Approximate values: calculated results with some random noise added.

Note that the approximate r2SCAN (Ansatz, relaxing) ΔE_seg per defect for the W Σ3(111) CSL boundary with B solute in interstitial void no. 1 (3-fold simulation cell) is -3.58 eV.
The approximate HSE06 value of the metastable (0/1-) thermodynamic transition level above the valence band edge for V_{O}–Ca_{Ga} in beta-Ga2O3 is about 2.66 eV.
For reference, the approximate r2SCAN (Ansatz, on VASP's structure) change in electron Schottky barrier height for P-doped a-Ti0.50(Si,Ge)0.50/Si0.5Ge0.5 contact sample 3 (dopant on Si site 1, layer 2, neighbors: 4 Si) is about -0.26 eV.
The approximate r²SCAN prediction for the E_seg,min of Ir in Al at 850 K is -0.9 eV.
Based on approximate HSE06, the metastable (2-/3-) thermodynamic transition level below the conduction band edge for F_{O} in α-BeO (remark: some electrons of F_O(-3) may be the host's own) is estimated at 1.72 eV.
The approximate r²SCAN prediction for the (0 0 1) in-plane migration barrier (upper bound) of interstitial Al (Al_{i}) diffusion in ordered crystalline InGaZnO4 (triply positive) (remark: r2SCAN's barrier changed by +0.46 eV from the smaller supercell to the larger, so it may not be converged in the cell's size; In r2SCAN a form with the displaced host atom further from the guest, or the host further rearranged, lies up to 0.2 eV below the lowest compact form) is 2.0 eV.
The predicted ΔE relative to the closest pair (lowest found, q = +1, d = 3.86 Å) for V_{O}–Ca_{Al} in α-Al2O3 (R-3c), using approximate r²SCAN, is 1.36 eV.
The predicted CBO (Al0.7Ta0.3O1.8 relative to 4H-SiC) for amorphous Al0.7Ta0.3O1.8 on 4H-SiC (remark: a learned potential made the glass; this method failed a lab check: barrier for electrons), using approximate r2SCAN with hybrid band edges, is about 0.44 eV.
The table lists the approximate r²SCAN solute-vacancy binding energy (positive when binding is favorable) for the Co–vacancy pair moving on the Ru sublattice in hcp Ru as about 0.1 eV.
The ideal work of separation (W_sep) obtained with approximate r2SCAN+rVV10 for I4/mcm CuAl2(110) on P4/mmm CuAu(110) is about 2.62 J/m^2.
The change in electron Schottky barrier height obtained with approximate r2SCAN (VASP, relaxed, spin orbit: False) for Sb-doped a-Ti0.50(Si,Ge)0.50/Si0.5Ge0.5 contact sample 2 (dopant on Si site 1, plane 4, coordination: 1 Ge + 3 Si) is -0.26 eV.
For the ΔE vs. main interface site (Si site, Si interior) for Be in place of Si at the interface of GaP on Si(001) (1.69×10¹⁴ per cm²), the approximate HSE06 value is 1.24 eV.
Going by approximate r²SCAN, the grain boundary segregation free energy for the Rh host with F solute at T = 550 K should be -1.62 eV.
The approximate HSE06 + SOC VBO (In0.875Ga0.125As0.75P0.25 relative to In0.5Al0.4375Ga0.0625As) for the In0.875Ga0.125As0.75P0.25/In0.5Al0.4375Ga0.0625As interface, pseudomorphic on In0.5625Al0.4375As(001) is 0.4 eV.
Going by approximate r²SCAN, the interface segregation energy with respect to a bulk-like site in Si0.75Ge0.25 for Cu as an interstitial at the interface of Si on Si0.75Ge0.25(001) (0.83×10¹⁴ per cm²) (remark: the alloy is an ordered stand-in) should be about -0.05 eV.
In approximate r²SCAN, the migration energy in the (0 0 1) plane associated with interstitial Fe (Fe_{i}) diffusion in bulk 2H-WS2 (singly positive, unpaired electrons: 3) is about 0.05 eV.
For Amm2 BaTiO3(010) on R-3m KDyS2(10-14) (remark: 4f levels left out), we find the approximate r2SCAN+rVV10 with HSE06 band edges VBO (BaTiO3 relative to KDyS2) to be about -2.67 eV.
Property: metastable (4-/5-) thermodynamic transition level above the valence band edge; system: a vacancy of Hf next to interstitial H in HfO2 (Pca21) (remark: v_Hf–H_i(-5) may not be converged); approximate r²SCAN value: 2.89 eV.
